Machine-learning estimates, not calculations

estimated HSE06 hybrid DFT run on rutile GeO2, antimony hopping between interstitial positions, q=+1 finished: migration barrier = 0.96 eV
estimated HSE06 hybrid DFT run on gallium nitride GaN, tin–carbon defect pair (Sn_{Ga}–C_{i}) finished: binding energy (positive if they attract) (between neutral defects) = 0.86 eV
ML-predicted HSE06 hybrid DFT run on monoclinic ZrO2 (space group P21/c), interstitial F next to interstitial Fe finished: binding energy (positive if they attract) (F_i(-1) + Fe_i(0) → F_i–Fe_i(-1)) = 0.28 eV
ML-estimated HSE06 hybrid DFT run on fluorite CaF2, chlorine–vacancy defect pair (ClF–VF) (remark: shallow levels aren't counted) finished: transition level above valence band (+1/0) = 7.9 eV
ML-r2SCAN meta-GGA run on cadmium telluride CdTe, carbon hopping between interstitial positions, q=+2 finished: migration barrier = 0.77 eV
ML-predicted HSE06 hybrid DFT run on wurtzite BeO, carbon–nitrogen defect pair (CO–NO) (remark: shallow levels aren't counted) finished: transition level above valence band (+3/+2) = 1.79 eV
estimated r2SCAN meta-GGA run on Si (space group Fd-3m), Al migration by the interstitial mechanism, diamond-cubic, charge +3 finished: migration barrier = 1.14 eV
ML-predicted HSE06 hybrid DFT run on alpha-quartz SiO2 (space group P3221), arsenic–sodium defect pair (As_{Si}–Na_{i}) finished: binding energy (positive if they attract) (Fermi level at the valence band's top) = -1.27 eV
ML-estimated HSE06 hybrid DFT run on indium phosphide InP, sulfur–manganese defect pair (S_{P}–Mn_{i}) (remark: shallow levels aren't counted) finished: transition level below conduction band (+3/+2) = 1.33 eV
ML-estimated HSE06 hybrid DFT run on HfSiO4 (space group I41/amd), C migration by the interstitial mechanism, zircon-type, charge 0 finished: migration barrier = 1.89 eV
surrogate HSE06 hybrid DFT run on gallium phosphide GaP, sulfur–vacancy defect pair (SP–VGa) finished: binding energy (positive if they attract) (S_P(+1) + v_Ga(-1) → S_P–v_Ga(0)) = 1.17 eV
ML-HSE06 hybrid DFT run on 4H-SiC, silver–tellurium defect pair (AgSi–TeSi) (remark: shallow levels aren't counted) finished: transition level above valence band (0/-1) = 1.8 eV
surrogate HSE06 hybrid DFT run on zinc-blende Si0.5Ge0.5, carbon–nitrogen defect pair (CSi–NGe), ordered alloy structure finished: binding energy (positive if they attract) (C_Si(0) + N_Ge(0) → C_Si–N_Ge(0)) = 0.37 eV
ML-estimated HSE06 hybrid DFT run on monoclinic HfO2, oxygen–zirconium defect pair (OHf–ZrHf) finished: binding energy (positive if they attract) (O_Hf(-1) + Zr_Hf(0) → O_Hf–Zr_Hf(-1)) = 0.18 eV
ML-estimated HSE06 hybrid DFT run on wurtzite AlN (space group P63mc), Nb on Al's site next to Ta on Al's site (remark: shallow levels aren't counted) finished: transition level above valence band (+3/+2) = 2.46 eV
estimated HSE06 hybrid DFT run on garnet Al5Y3O12, bismuth hopping between interstitial positions, q=+3 finished: migration barrier = 1.23 eV
ML-HSE06 hybrid DFT run on zinc-blende GaSb (space group F-43m), Cl on Sb's site next to Ga on Sb's site finished: binding energy (positive if they attract) (Cl_Sb(+2) + Ga_Sb(-2) → Cl_Sb–Ga_Sb(0)) = 0.94 eV
ML-estimated r2SCAN meta-GGA run on Ga2O3 (space group C2/m), Ta migration by the vacancy mechanism, β-phase, on Ga's site, paired with a vacancy of Ga, charge -1 finished: migration barrier = 2.7 eV
ML-predicted HSE06 hybrid DFT run on C (space group Fd-3m), platinum–nickel defect pair (Pt_{C}–Ni_{i}) (remark: shallow levels aren't counted) finished: transition level above valence band (+2/+1) = 0.08 eV
estimated HSE06 hybrid DFT run on diamond-cubic Ge (space group Fd-3m), H on Ge's site next to Sn on Ge's site finished: binding energy (positive if they attract) (Fermi level at the conduction band's bottom) = 0.34 eV
surrogate HSE06 hybrid DFT run on c-In2O3, arsenic–chromium defect pair (As_{O}–Cr_{i}) (remark: shallow levels aren't counted) finished: transition level above valence band (+3/+2) = 1 eV
ML-predicted HSE06 hybrid DFT run on h-BN (space group P63/mmc), S on N's site next to Y on B's site (remark: shallow levels aren't counted) finished: transition level below conduction band (+2/+1) = 5.29 eV
ML-HSE06 hybrid DFT run on magnesium oxide MgO, fluorine–nickel defect pair (FO–NiMg) finished: binding energy (positive if they attract) (Fermi level at mid-gap) = 0.13 eV
ML-HSE06 hybrid DFT run on corundum (Al2O3), fluorine–oxygen defect pair (F_{O}–O_{i}) finished: binding energy (positive if they attract) (F_O(+1) + O_i(0) → F_O–O_i(+1)) = 0.27 eV